# Machine-learning estimates for materials that may not exist (not calculations)

[ML-r2SCAN with HSE06 band edges] Ti2Pd3/β-Ga2O3(010) stack (remark: this method failed a lab check): n-SBH = 0.20 eV
[ML-r2SCAN with hybrid band edges] amorphous Be0.8Si0.2O1.2 on 4H-SiC (remark: a learned potential made the glass; this method failed a lab check): conduction band step from 4H-SiC to Be0.8Si0.2O1.2 = 2.21 eV
[ML-r2SCAN+rVV10] BaMoS4(001) surface in I41/a, #88, from the bulk band edges: valence band maximum below the vacuum level = 6.12 eV
[an ML model of a dielectric-dependent hybrid with spin–orbit coupling] LaGa0.25In0.75O3/PbTi0.5Ge0.5O3 on K0.5Ag0.5Ta0.75Sb0.25O3(001) (remark: this method failed a lab check): valence band step from PbTi0.5Ge0.5O3 to LaGa0.25In0.75O3 = -0.82 eV
[ML-HSE06 with spin–orbit coupling] junction between In0.1875Al0.0625Ga0.75N and Ga0.75In0.25N (substrate: Al0.25Ga0.75N(0001)) (remark: this method failed a lab check): conduction band step from In0.1875Al0.0625Ga0.75N to In0.25Ga0.75N = -0.22 eV
[ML-r2SCAN+rVV10] Ba15CuSb3Pt2N3 in C2/m, #12: ΔEf = -0.75 eV atom⁻¹
[an ML model of a learned potential] a-Ta0.56Si0.4Al0.04O2.26: density = 4.79 g cm⁻³
[ML-DFT-r2SCAN] amorphous SiO2/HfO2 stack with an oxide layer whose cations are 50% beryllium and 50% lanthanum (remark: a learned potential made the glass; this method failed a lab check; the HfO2 is largely crystalline): threshold voltage shift ΔVth = -0.354 V
[ML-r2SCAN+rVV10] a-Bi0.54Te0.34Ti0.12O1.73 (remark: a learned potential made the glass): tensile modulus = 46.6 GPa
[ML-DFT-r2SCAN] Tl2Sc2ZrSe6(001) surface in C2/m, #12: valence band maximum below the vacuum level = 4.34 eV
[ML-HSE06 with spin–orbit coupling] junction between Mg0.4375Zn0.5625S and MgTe0.25S0.75 (substrate: Zn0.625Cd0.375Se(001)) (remark: this method failed a lab check): conduction band step from Zn0.5625Mg0.4375S to MgS0.75Te0.25 = 0.32 eV
[ML-DFT-r2SCAN] Sc5Si3/Si(111) stack: specific interfacial energy = 0.72 J m⁻²